Estimated by a model fitted to DFT

Within surrogate HSE06 hybrid DFT, Y on Hf's site next to interstitial Be in monoclinic HfO2 (space group P21/c) is found to have a binding energy (positive if they attract) (Fermi level at the host's own trapped hole's level) of 0.15 eV.